Machine-learning estimates, not calculations

Task: estimate the surrogate HSE06 result for hafnium replacing tungsten complexed with tellurium replacing sulfur in tungstenite (WS$_{2}$) [P6$_{3}$/mmc] (remark: shallow levels aren't counted).
Answer: transition level above valence band (-1/-2) 0.64 eV

Task: estimate the ML-estimated HSE06 result for phosphorus replacing hafnium complexed with tungsten replacing hafnium in monoclinic HfO$_{2}$ [P2$_{1}$/c].
Answer: binding energy (positive if they attract) (Fermi level at the conduction band's bottom) -0.39 eV

Q: What does estimated HSE06 give for Ag on B's site next to Cu on B's site in BN [F-43m] (remark: shallow levels aren't counted)?
A: The transition level above valence band (-2/-3) is 3.38 eV.

Q: What does ML-HSE06 give for gallium replacing indium complexed with potassium replacing indium in c-In$_{2}$O$_{3}$?
A: The binding energy (positive if they attract) (Ga_In(0) + K_In(+1) → Ga_In–K_In(+1)) is 0.82 eV.

Task: estimate the estimated HSE06 result for Si on Hf's site next to interstitial O in HfZrO4 [Pc] (an ordered alloy) (remark: shallow levels aren't counted).
Answer: transition level above valence band (+2/+1) 1.07 eV

Q: What does surrogate HSE06 give for phosphorus replacing aluminum complexed with a manganese interstitial in corundum (Al$_{2}$O$_{3}$) (remark: shallow levels aren't counted)?
A: The transition level above valence band (+6/+5) is 0.05 eV.

Task: estimate the estimated r²SCAN result for Vac$_{\mathrm{Zn}}$-mediated Y$_{\mathrm{Zn}}$ diffusion in zinc-blende ZnS (1- charge state).
Answer: migration barrier 1.58 eV

Task: estimate the estimated HSE06 result for Mn on La's site next to interstitial Na in rhombohedral LaAlO3 [R-3c] (remark: shallow levels aren't counted).
Answer: transition level above valence band (+2/+1) 1.04 eV

Task: estimate the estimated HSE06 result for substitutional gold complexed with substitutional scandium in Si-I.
Answer: binding energy (positive if they attract) (Au_Si(0) + Sc_Si(0) → Au_Si–Sc_Si(0)) 1.75 eV

Q: What does estimated HSE06 give for Mn on Sn's site next to a vacancy of Sn in α-SnO [P4/nmm]?
A: The binding energy (positive if they attract) (Mn_Sn(+1) + v_Sn(-2) → Mn_Sn–v_Sn(-1)) is 0.73 eV.

Task: estimate the estimated r²SCAN result for Ba migration by the interstitial mechanism in Ga2O3 [C2/m] (β-phase, charge +2).
Answer: migration barrier 1.24 eV

Q: What does ML-estimated HSE06 give for oxygen replacing arsenic complexed with a lithium interstitial in zinc-blende GaAs (remark: shallow levels aren't counted)?
A: The transition level above valence band (+2/0) is 0.46 eV.

Task: estimate the ML-r²SCAN result for interstitial indium (In$_{\mathrm{i}}$) diffusion in rutile GeO$_{2}$ (3+ charge state).
Answer: migration barrier 0.64 eV

Q: What does estimated HSE06 give for nitrogen replacing oxygen complexed with a chlorine interstitial in monoclinic ZrO$_{2}$ [P2$_{1}$/c] (remark: shallow levels aren't counted)?
A: The transition level above valence band (+2/0) is 1.9 eV.

Q: What does estimated HSE06 give for lanthanum replacing indium complexed with sodium replacing indium in zinc-blende InP [F-43m]?
A: The binding energy (positive if they attract) (between neutral defects) is 0.22 eV.

Q: What does estimated HSE06 give for an iron interstitial complexed with a nitrogen interstitial in 4H-SiC?
A: The binding energy (positive if they attract) (Fermi level at the valence band's top) is 0.41 eV.